Learned estimates of DFT results for real and hypothetical materials (not first-principles results):

BaLu2Ta2O9 (space group Aea2, no. 41) by ML-HSE06 → electronic permittivity 4.21
ordered Hg0.5Zn0.5Te (space group Fdd2, no. 43) by ML-r2SCAN → electronic permittivity 10.5
Pt3Sn(111) on Mo2C(111) (ζ-Fe2N structure) by ML-r2SCAN+rVV10 (remark: this method failed a lab check) → work of separation 3.48 J/m²
MgSn2O3 (space group Pnma, no. 62) by ML-r2SCAN+rVV10 → mean electron mass 0.41 electron masses
BaTe(100) grown on Ar(100) by ML-r2SCAN+rVV10 with HSE06 band edges → valence offset (film less substrate) 6.49 eV
InZr2Ru3 (space group P4/mmm, no. 123) by ML-r2SCAN → bulk modulus 187 GPa
Zr0.44P0.21N0.35 glass by ML-r2SCAN (remark: a learned potential made the glass; the modulus is about 15% above a fully relaxed glass's) → Young's modulus 150 GPa
Ga2Al7 (space group P-3m1, no. 164), (10-12) facet by an ML model of the study of adsorption in HSE06 (starting from r2SCAN's structures) → adsorption energy of H by HSE06 0.05 eV
ordered W0.5Mo0.5CrC2 (space group R-3m, no. 166), neutral missing C atom, in the carbon-rich limit by ML-r2SCAN → defect formation energy 0.23 eV
Ge3CCl8 (space group P-1, no. 2) by ML-HSE06 → predicted band gap 4.63 eV
Ge1−xSnx (x = 0.125)/Si1−xGex (x = 0.375) heterojunction on Ge(110) by ML-HSE06+SOC (remark: this method failed a lab check) → hole barrier from the first layer into the second 0.65 eV
1L SnS2 in contact with Ru(0001) by ML-r2SCAN+rVV10 → unrelaxed work of separation 6.29 J/m²
amorphous Sn51Si28In21 oxide by ML-r2SCAN+rVV10 (remark: a learned potential made the glass) → formation energy -2.07 eV/atom
Na2PaGeTe4 (space group P-3m1, no. 164) by ML-HSE06 → predicted band gap 1.41 eV
Ca3GeO(110) grown on WSe2(0001) by ML-r2SCAN+rVV10 with HSE06 band edges → valence offset (film less substrate) 1.26 eV
film of crystalline Lu3Mg on a-ZrO2 by ML-r2SCAN (remark: a learned potential made the glass) → unrelaxed work of separation 4.83 J/m²
1L WS2 in contact with Ti3C2Cl2 by ML-r2SCAN+rVV10 → unrelaxed work of separation 0.29 J/m²
ZnH2Mo2O8 (space group P21/c, no. 14), at 300 kelvin by ML-r2SCAN → isotopically pure lattice thermal conductivity 1.22 W/(m K)
Ag2ZnRuO4 (space group P3m1, no. 156) by ML-r2SCAN → shear modulus 32.3 GPa
In0.27Te0.55Se0.18 glass by ML-r2SCAN+rVV10 (remark: a learned potential made the glass) → density 5.67 g/cm³
HfFeRhAl (space group Pnc2, no. 30) by ML-r2SCAN → hole mass 0.49 m_e
Zr3AlO (space group Cmcm, no. 63) by ML-LDA → energy of formation -1.52 eV per atom
Ca8Hf4C18S3N36 (space group P-31m, no. 162) by ML-r2SCAN (remark: without LO-TO splitting) → top optical phonon 2392 cm⁻¹
K2Ni2Ti2O7 (space group P-31m, no. 162), neutral missing O atom, in the oxygen-rich limit by ML-r2SCAN+U → defect formation energy 5.82 eV
Y4ScP2 (space group Cmcm, no. 63) by ML-r2SCAN+rVV10 → plasma frequency 1.86 eV
BaSn2Sb2 (space group I4/mmm, no. 139), (111) facet by ML-r2SCAN → adsorption energy of F by r2SCAN -1.30 eV
NiAl(110)/CaTiO3(001) by ML-r2SCAN+rVV10 with HSE06 band edges → electron barrier 0.09 eV
amorphous Y58La31Si11 oxide by ML-r2SCAN (remark: a learned potential made the glass) → predicted gap with tail states 4.06 eV
Ca3Ge2Sb3 (space group C2, no. 5) by ML-r2SCAN+rVV10 → plasma frequency 1.97 eV
Lu4Nb8Cl10O5 (space group Cmc21, no. 36), (041) facet, from the bulk band edges by ML-HSE06 → ionization potential 4.37 eV
Hg0.6875Zn0.3125S0.6875Te0.3125/InxAl1−xAs (x = 0.625) heterojunction on GaSb(110) by ML-HSE06+SOC (remark: this method failed a lab check) → hole barrier from the first layer into the second -0.13 eV
FeOBr (space group P3m1, no. 156) by ML-HSE06 → electronic permittivity 5.11